Surrogate-model predictions

## Nb₃B₂(100) (P4/mbm) grown on TbAs(100) (Fm3̄m)
ML-predicted r2SCAN+rVV10 results
work of separation: 2.38 J m⁻²

## I-42m V3S(110) on Pm-3m HfRu(110)
ML-predicted r2SCAN+rVV10 results
work of separation: 3.6 J m⁻²

## Zn(0001) on HfC(110) (rock salt structure)
ML-predicted r2SCAN+rVV10 results
remark: this method has passed no lab check, and failed one on pairs that react
work of separation: 3.09 J m⁻²

## Im-3m Mo(100) on Pmn21 AgCd2GaS4(100)
ML-predicted r2SCAN+rVV10 results
remark: this method failed a lab check: work of separation
work of separation: 2.75 J m⁻²

## Al(111) (Fm3̄m) grown on Al₅C₃N(0001) (P6₃/mmc)
ML-predicted r2SCAN+rVV10 results
remark: this method failed a lab check: work of separation
work of separation: 0.93 J m⁻²

## RuAl(110) (Pm3̄m) grown on Li₃P(0001) (P6₃/mmc)
ML-predicted r2SCAN+rVV10 results
remark: this method failed a lab check: work of separation
work of separation: 1.45 J m⁻²

## Pt₂Si(101) (I4/mmm) grown on MnIr(112) (P4/mmm)
ML-predicted r2SCAN+rVV10 results
work of separation: 3.45 J m⁻²

## ZrGe(110) (Pnma) grown on AlP(110) (F4̄3m)
ML-predicted r2SCAN+rVV10 results
remark: this method failed a lab check: work of separation
work of separation: 1.48 J m⁻²

## Ti₅Se₄(100) (I4/m) grown on CaO(100) (Fm3̄m)
ML-predicted r2SCAN+rVV10 results
remark: this method failed a lab check: work of separation
work of separation: 0.3 J m⁻²

## YbIn(111) (Pm3̄m) grown on Re(101̄0) (P6₃/mmc)
ML-predicted r2SCAN+rVV10 results
work of separation: 3.16 J m⁻²

## K₃AuO(110) (Pm3̄m) grown on InGaSb₂(112) (P4̄m2) [zincblende (110)]
ML-predicted r2SCAN+rVV10 results
work of separation: 0.31 J m⁻²

## NbN(101̄0) (P6̄m2) grown on ZrCoBi(110) (F4̄3m)
ML-predicted r2SCAN+rVV10 results
remark: this method failed a lab check: work of separation
work of separation: 2.33 J m⁻²

## Ga(111) (Cmce) grown on Ir₃Ge₇(110) (Im3̄m)
ML-predicted r2SCAN+rVV10 results
work of separation: 2.1 J m⁻²

## Co₂FeAl(110) (Fm3̄m) grown on HfSi₂(010) (Cmcm)
ML-predicted r2SCAN+rVV10 results
work of separation: 3.9 J m⁻²

## Ti₂AlC(0001) (P6₃/mmc) grown on Sr₃P₂O₈(011̄2) (R3̄m)
ML-predicted r2SCAN+rVV10 results
remark: this method failed a lab check: work of separation
work of separation: 1.35 J m⁻²

## Nb₃Au(110) (Pm3̄n) grown on Ni₂In₃(011̄1) (P3̄m1)
ML-predicted r2SCAN+rVV10 results
work of separation: 3.18 J m⁻²

## SbI₃(0001) (R3̄) grown on Ca₂AsI(0001) (R3̄m)
ML-predicted r2SCAN+rVV10 results
work of separation: 0.15 J m⁻²

## Al3Sc(111) on MgO(110) (rock salt structure)
ML-predicted r2SCAN+rVV10 results
remark: this method failed a lab check: a work of adhesion's change between two substrates
work of separation: 1.7 J m⁻²

## Ni₃P(100) (I4̄) grown on NdSe(100) (Fm3̄m)
ML-predicted r2SCAN+rVV10 results
work of separation: 2.4 J m⁻²

## CoPt(001) (P4/mmm) grown on KLaO₂(101̄4) (R3̄m)
ML-predicted r2SCAN+rVV10 results
remark: this method failed a lab check: work of separation
work of separation: 0.93 J m⁻²

## SiO₂(101) (I4̄2d) grown on OsP₂(010) (Pnnm)
ML-predicted r2SCAN+rVV10 results
work of separation: 1.88 J m⁻²

## Os(0001) on MgO(110) (rock salt structure)
ML-predicted r2SCAN+rVV10 results
remark: this method failed a lab check: a work of adhesion's change between two substrates
work of separation: 2.36 J m⁻²

## Pm-3m ScAl3(110) on Pm-3m TiTc(100)
ML-predicted r2SCAN+rVV10 results
work of separation: 4.24 J m⁻²

## Fe₃Al(100) (Fm3̄m) grown on Sr₂TiO₄(001) (I4/mmm)
ML-predicted r2SCAN+rVV10 results
remark: this method failed a lab check: work of separation
work of separation: 1.48 J m⁻²